ML-r²SCAN gives CsLiCdO<sub>2</sub> (C2/m, monoclinic) a m<sub>h</sub>* of 3.3 mₑ. ML-r²SCAN predicts that AgPdCrF<sub>6</sub> (P4<sub>2</sub>nm, tetragonal) has a m<sub>h</sub>* of 6.6 mₑ.